Machine-learning estimates, not calculations

| compound | space group | system | method | remark | result |
|---|---|---|---|---|---|
| monoclinic HfO2 | P21/c | In at a Hf site paired with a C interstitial | ML-estimated HSE06 | shallow levels aren't counted | -1/-3 level, VBM-referenced 3.89 eV |
| zinc-blende GaAs | - | Mn on Ga's site next to Te on As's site | ML-predicted HSE06 | shallow levels aren't counted | position of the +1/0 level above the VBM 0.09 eV |
| wurtzite AlN | - | substitutional Se on the N site with a single In atom replacing Al as its nearest neighbour | ML-predicted HSE06 | shallow levels aren't counted | E(+3/+1) − E_VBM 0.17 eV |
| low quartz (SiO2) | - | Sc at a Si site beside a B_Si substitution | ML-HSE06 | shallow levels aren't counted | thermodynamic charge transition level (+1/0) from the valence band 0.38 eV |
| HfZrO4 | Pc | 1NN complex of W at a site normally held by Hf with substitutional Ge on the Zr site, an ordered alloy | surrogate HSE06 | shallow levels aren't counted | transition level for +3/+2 relative to the VBM 0.35 eV |
| ZnTe | F-43m | Cl occupying one Te site paired with S substituting for Te at nearest-neighbour distance | estimated HSE06 | shallow levels aren't counted | +1/-1 level, VBM-referenced 1.77 eV |
| zinc-blende SiC | - | Li interstitial adjacent to the vanadium interstitial | surrogate HSE06 | shallow levels aren't counted | charge-state transition level (4+/3+) referenced to the VBM 0.03 eV |
| orthorhombic Si2N2O | - | extra, interstitial cobalt atom paired with an extra, interstitial silicon atom | ML-estimated HSE06 | shallow levels aren't counted | transition level above valence band (-1/-3) 6.42 eV |
| bixbyite In2O3 | - | one Mo atom in place of a host In atom paired with a single S atom replacing O at nearest-neighbour distance | estimated HSE06 | shallow levels aren't counted | ε(+2/+1) referenced to the valence band edge 2.11 eV |
| wurtzite ZnO | P63mc | Sn on Zn's site next to interstitial vanadium (V, which isn't a vacancy) | ML-estimated HSE | shallow levels aren't counted | transition level above valence band (+5/+4) 0.56 eV |
| 2H-WS2 | P63/mmc | F on the S sublattice as a nearest neighbour of the K interstitial | surrogate HSE06 | shallow levels aren't counted | transition level above valence band (+1/0) 0.75 eV |
| anatase (TiO2) | - | complex of a Lu_Ti substitution and a Si_Ti substitution | estimated HSE06 | shallow levels aren't counted | ε(+1/0) referenced to the valence band edge 0.95 eV |